Estimates for ideal, clean interfaces

Calculations on CaCN$_2$(01-12) grown on SrCaSn(100) with ML-estimated r2SCAN+rVV10 yield a work of separation (WoS) of 0.7 J m⁻². With ML-estimated r2SCAN+rVV10, we obtain for NbAu$_2$(11-20) grown on hexagonal Co(10-11) a work of separation (WoS) of 4 J m⁻². With ML-estimated r2SCAN+rVV10, we obtain for monoclinic Al$_2$O$_3$(100) grown on AgLaOS(001) a work of separation (WoS) of 0.7 J m⁻². With ML-estimated r2SCAN+rVV10, we obtain for Ga(010) on SnO2(110) (rutile structure) (remark: this method failed a lab check: a work of adhesion's change between two substrates) an interfacial cleavage energy of 1.7 J m⁻². With ML-estimated r2SCAN+rVV10, we obtain for TaP(001) grown on Hf(0001) a work of separation (WoS) of 4.9 J m⁻². With ML-estimated r2SCAN+rVV10, we obtain for Nb$_5$Se$_4$(100) grown on YNi$_2$(100) a work of separation (WoS) of 1.6 J m⁻². Calculations on PdHg(101) grown on BaMoO$_3$(111) with ML-estimated r2SCAN+rVV10 yield a work of separation (WoS) of 2.3 J m⁻². With ML-estimated r2SCAN+rVV10, we obtain for Pt$_2$Si(101) grown on Nb(110) a work of separation (WoS) of 3.9 J m⁻². With ML-estimated r2SCAN+rVV10, we obtain for TiIr$_3$(111) grown on GdScO$_3$(110) (remark: this method failed a lab check: work of separation) a work of separation (WoS) of 2 J m⁻². Calculations on Ir$_2$Si(010) grown on ZnSnSb$_2$(110) with ML-estimated r2SCAN+rVV10 (remark: this method failed a lab check: work of separation) yield a work of separation (WoS) of 2 J m⁻². With ML-estimated r2SCAN+rVV10, we obtain for ThSe(100) grown on SnO$_2$(100) (remark: this method failed a lab check: work of separation) a work of separation (WoS) of 3.1 J m⁻². With ML-estimated r2SCAN+rVV10, we obtain for P63/mmc SrCuAs(10-10) on R-3m TlBiS2(10-14) a work of separation (WoS) of 1.1 J m⁻². Calculations on Ni(001) bonded to TiSi$_2$(001) (C54 structure) with ML-estimated r2SCAN+rVV10 (remark: this method has passed no lab check, and failed one on pairs that react) yield an interfacial cleavage energy of 5.1 J m⁻². Calculations on NiSi$_3$P$_4$(100) grown on KI(110) with ML-estimated r2SCAN+rVV10 yield a work of separation (WoS) of 0.3 J m⁻². Calculations on SrGa$_4$(103) grown on Ti$_3$SiC$_2$(0001) with ML-estimated r2SCAN+rVV10 yield a work of separation (WoS) of 3.1 J m⁻². Calculations on Cr$_2$AlC(0001) grown on BaSe$_3$(100) with ML-estimated r2SCAN+rVV10 (remark: this method failed a lab check: work of separation) yield a work of separation (WoS) of 3.4 J m⁻².